# Learned estimates of DFT results for known or invented materials (not first-principles results)

[ML-r²SCAN+rVV10 with HSE06 band edges] K2AgAlAs2 in P1, V on Ag's site (remark: further charges may be stable): transition level above valence band (0/-1) = 1.2 eV
[ML-r2SCAN] Ba2Sr4Ta2Nb4O21 in P2, neutral V_O, oxygen chemical potential at its upper limit: formation energy = 5.6 eV
[ML-HSE06 with spin–orbit coupling] CdTe–Mg0.8125Zn0.1875Te heterointerface on InSb(110) (remark: this method failed a lab check): hole barrier from the first layer into the second = 0.5 eV
[ML-HSE06] Rb4MgNi3F12 in Im-3m: estimated band gap = 6.4 eV
[ML-r²SCAN+rVV10] BaGe3Se4 in Pm (remark: without LO-TO splitting): highest zone-center phonon = 254 cm⁻¹
[ML-r2SCAN] Sc5Si9 in Amm2: plasma frequency = 3.4 eV
[ML-r2SCAN] HfPd2Zn(110) surface in Fm-3m: surface energy = 1.5 J/m²
[ML-r2SCAN] Zn2GeS2O2 in R-3m, Ge–Zn antisite pair, charge: 0: energy to exchange two nearby atoms = 1.9 eV